ML-HSE06 predicts that v_Na in Na3Ag3As2 [R-3m] (remark: further charges may be stable) has a transition level above valence band (0/-1) of 0.00 eV.